Output of a DFT surrogate for known or invented materials.

When the (021) surface of HfTi2O6 (Cm) (from the bulk band edges) is calculated with ML-HSE06, the VBM depth below vacuum is 8.3 eV.